Predictions of a model fitted to DFT for materials that may not exist (not first-principles results).

| Formula | Symmetry | Method | Elastic constant (C12) [GPa] |
|---|---|---|---|
| tetragonal LaSc2Zr | P4/mmm | ML-DFT-r2SCAN | 25 |
| trigonal Ca6CuPt3Se3O22 | P-31c | ML-DFT-r2SCAN | 102 |
| Ta4V3Mo4 | C2/m | ML-DFT-r2SCAN | 169 |
| tetragonal YHfMnIn | I-4m2 | ML-DFT-r2SCAN | 49 |
| monoclinic Cu5Ge2S7 | C2 | ML-DFT-r2SCAN | 66 |
| trigonal LiSc3Ga4Cu2Ag2 | P3m1 | ML-DFT-r2SCAN | 64 |
| rhombohedral ZrNb2Co9 | R-3m | ML-DFT-r2SCAN | 161 |
| orthorhombic LaPd2O3 | Pmmn | ML-DFT-r2SCAN | 95 |
| monoclinic SrPt2Sn2 | C2/m | ML-DFT-r2SCAN | 57 |
| tetragonal Zn2MnWN4 | I-42m | ML-r2SCAN and HSE06 | 128 |
| tetragonal TaCu4Zn5 | P4/mmm | ML-DFT-r2SCAN | 106 |
| Hf2Zr4InAs2O18 | C2/m | ML-r2SCAN+U | 96 |